| Compound | Symmetry | Case | Functional | Remark | Result |
|---|---|---|---|---|---|
| ZrSc3Pa2Ti2V4Sb6(1 0 0) surface | Cmm2 | - | ML-r2SCAN | - | work function φ 3.7 eV |
| Sr-Fe-Co-Ni compound Sr2Fe2Co12Ni9 | Fm-3m | (1 0 0) facet | ML-r2SCAN | - | O adsorption energy (r2SCAN) -1.4 eV |
| a-K0.68Ge0.15Si0.12Hf0.05O0.98 | - | - | ML-r2SCAN | a learned potential made the glass | zero-frequency dielectric constant 9 |
| NiGe2O5 | C2/c | - | ML-r2SCAN | - | optical dielectric constant 4.1 |